Machine-learning estimates for possibly hypothetical materials (not calculations).

Task: estimate the ML-r²SCAN+rVV10 result for the CuAu (101)–Mo-terminated Mo3Si (001) interface (remark: this method failed a lab check).
Answer: work of separation 3.11 J m⁻²